Surrogate-model predictions

{"formula": "W(110) on top of wurtzite-structured BeO(11−20)", "xc": "surrogate r2SCAN+rVV10", "remark": "this method failed a lab check: a work of adhesion's change between two substrates", "work of separation [J/m²]": 1.37}
{"formula": "MgTiO3(0001) on a GaPO4(0001) substrate", "xc": "surrogate r2SCAN+rVV10", "work of separation [J/m²]": 3.01}
{"formula": "Fm-3m Cu(111) on P42/mnm MnO2(110)", "xc": "surrogate r2SCAN+rVV10", "remark": "this method failed a lab check: work of separation", "work of separation [J/m²]": 1.8}
{"formula": "PaAs(100) on a Sb2Se3(100) substrate", "xc": "surrogate r2SCAN+rVV10", "remark": "this method failed a lab check: work of separation", "work of separation [J/m²]": 0.83}
{"formula": "Ti3Ge(110) on a rhombohedral Ga2O3(01-12) substrate", "xc": "surrogate r2SCAN+rVV10", "remark": "this method failed a lab check: work of separation", "work of separation [J/m²]": 3.11}
{"formula": "Ni3N(0001) on a Na(111) substrate", "xc": "surrogate r2SCAN+rVV10", "work of separation [J/m²]": 1.96}
{"formula": "MoP(10-10) on a Sc2Si2O7(010) substrate", "xc": "surrogate r2SCAN+rVV10", "remark": "this method failed a lab check: work of separation", "work of separation [J/m²]": 0.68}
{"formula": "YbSi2(10-11) on a Mg(10-10) substrate", "xc": "surrogate r2SCAN+rVV10", "work of separation [J/m²]": 1.42}
{"formula": "Ta(110) on top of MnP-structured NiSi(210)", "xc": "surrogate r2SCAN+rVV10", "remark": "this method has passed no lab check, and failed one on pairs that react", "work of separation [J/m²]": 4.24}
{"formula": "Sn(100) on a ThNi2(10-10) substrate", "xc": "surrogate r2SCAN+rVV10", "work of separation [J/m²]": 2.75}
{"formula": "P6/mmm LaGa2(0001) on I-42d SiO2(101)", "xc": "surrogate r2SCAN+rVV10", "remark": "this method failed a lab check: work of separation", "work of separation [J/m²]": 2.88}
{"formula": "P63/mmc Mg(10-10) on P42/mnm MgTa2O6(101)", "xc": "surrogate r2SCAN+rVV10", "remark": "this method failed a lab check: work of separation", "work of separation [J/m²]": 0.95}
{"formula": "MgGeN2(010) on a cubic PbTiO3(110) substrate", "xc": "surrogate r2SCAN+rVV10", "work of separation [J/m²]": 1.74}
{"formula": "Ru(10-11) on a CrSBr(001) substrate", "xc": "surrogate r2SCAN+rVV10", "remark": "this method failed a lab check: work of separation", "work of separation [J/m²]": 0.62}
{"formula": "Pt3Si(11-1) on a RhSi(111) substrate", "xc": "surrogate r2SCAN+rVV10", "work of separation [J/m²]": 3.6}
{"formula": "NiAl(110) on Co-ended CoSi(111) (FeSi structure)", "xc": "surrogate r2SCAN+rVV10", "remark": "this method has passed no lab check, and failed one on pairs that react", "work of separation [J/m²]": 3}
{"formula": "CdBr2(0001) [4H polytype] on a MgO(100) substrate", "xc": "surrogate r2SCAN+rVV10", "work of separation [J/m²]": 0.25}
{"formula": "CuAu3(100) on a LiI(100) substrate", "xc": "surrogate r2SCAN+rVV10", "remark": "this method failed a lab check: work of separation", "work of separation [J/m²]": 0.62}
{"formula": "Cr3Si(111) on a BP(111)A substrate", "xc": "surrogate r2SCAN+rVV10", "remark": "this method failed a lab check: work of separation", "work of separation [J/m²]": 4.17}
{"formula": "Ta(110) on a HfRu(111) substrate", "xc": "surrogate r2SCAN+rVV10", "work of separation [J/m²]": 4.77}
{"formula": "In(001) on a LiPd(10-10) substrate", "xc": "surrogate r2SCAN+rVV10", "work of separation [J/m²]": 2.59}
{"formula": "Fm-3m Co2MnGe(100) on Immm V3B4(001)", "xc": "surrogate r2SCAN+rVV10", "work of separation [J/m²]": 5.19}
{"formula": "I4/mcm Ta5Ge3(110) on P2/c InTaO4(010)", "xc": "surrogate r2SCAN+rVV10", "remark": "this method failed a lab check: work of separation", "work of separation [J/m²]": 2.65}
{"formula": "Al(111) on a SrTa2O6(100) substrate", "xc": "surrogate r2SCAN+rVV10", "remark": "this method failed a lab check: work of separation", "work of separation [J/m²]": 0.96}